Estimates from a network trained on simulations for possibly hypothetical materials

Y₄Sb₃Te in Pm3̄m
functional: ML-r2SCAN+rVV10
modulus of rigidity (G): 41.8 GPa

La₄RuSc in F4̄3m
functional: ML-r²SCAN
modulus of rigidity (G): 15.8 GPa

SrCa(SO3)2 in P21/c
functional: ML-r²SCAN
modulus of rigidity (G): 25.4 GPa

RbHf4Cr2N7 in R-3m
functional: ML-r²SCAN
modulus of rigidity (G): 105 GPa

Sc₈Ti₉TaGe₃₆ in R3̄m
functional: ML-r²SCAN
modulus of rigidity (G): 74 GPa

Sc₅Ga₁₀Si₆C₄ in P3̄m1
functional: ML-r²SCAN
modulus of rigidity (G): 65 GPa

In₂GaB₉S₁₈ in P2₁/m
functional: ML-r²SCAN
modulus of rigidity (G): 25.5 GPa

PbMn₂₄Si₇O₃₂F₁₆ in Cm
functional: ML-r2SCAN+U
modulus of rigidity (G): 39.9 GPa